Rough figures, taken from calculations and perturbed at random.

In approximate HSE06, the 3D migration barrier associated with Sb migration by the interstitial mechanism in BeO (P63mc, wurtzite, charge +3) (remark: In r2SCAN a form with the displaced host atom further from the guest, or the host further rearranged, lies up to 0.1 eV below the lowest compact form) is 2.0 eV.
The migration energy in the (0 0 1) plane obtained with approximate HSE06 for interstitial Ni diffusion in bulk 2H-WS2 (P63/mmc, charge state 0) is 1.38 eV.
The approximate r2SCAN 3D migration barrier for interstitial Cl diffusion in rocksalt MgO (Fm-3m, charge state +1) is 2.6 eV.
The table lists the approximate HSE06 E_m along [0 1 0] for Ar migration by the interstitial mechanism in Al2O3 (C2/m, θ-phase, charge 0) as 0.24 eV.
Approximate HSE06 predicts the 3D migration barrier for interstitial He diffusion in cuprite Cu2O (Pn-3m, charge state 0) to be about 0.3 eV.
Entry for Zn migration by the interstitial mechanism in TiO2 (I41/amd, anatase, charge +2): approximate r2SCAN 3D migration barrier = about 0.6 eV.
Approximate HSE06 3D migration barrier for interstitial Cl diffusion in zincblende ZnTe (F-43m, charge state -1): 1.1 eV.
The approximate r2SCAN value of the migration energy in the (0 0 1) plane for interstitial Ru diffusion in wurtzite BeO (P63mc, charge state +1, unpaired electrons: 1) is 0.93 eV.
The table lists the approximate HSE06 3D migration barrier for interstitial S diffusion in rocksalt MgO (Fm-3m, charge state 0) as 1.43 eV.
[approximate HSE06] The 3D migration barrier for vacancy-assisted diffusion of substitutional Si on Ga sites in zincblende GaSb (F-43m, charge state -2) is 2.38 eV.
Based on approximate r2SCAN, the 3D migration barrier for vacancy-assisted diffusion of substitutional P on As sites in zincblende GaAs (F-43m, charge state +1) is estimated at 2.4 eV.
Within approximate r2SCAN, the migration energy in the (0 0 1) plane for interstitial Ni diffusion in bulk 2H-MoS2 (P63/mmc, charge state 0) comes to about 1.1 eV.
System: vacancy-assisted diffusion of substitutional F on O sites in tetragonal SrTiO3 (I4/mcm, charge state +3) (remark: The guest and the vacancy have formal charges of one sign, so they may repel, and be kept together only by the definition); functional: approximate r2SCAN; 3D migration barrier: 1.20 eV.
